Neural-network predictions for possibly hypothetical materials (not simulated directly):

ML-DFT (r2SCAN) predicts that a MoNi$_3$ contact to ZnS(001) has an interfacial energy σ of 1.4 J m-2.
ML-r2SCAN with HSE06's shift predicts that amorphous Ta59Co22Hf13Si6 oxide (remark: a learned potential made the glass; this method failed a lab check) has an estimated Tauc band gap of 4.6 eV.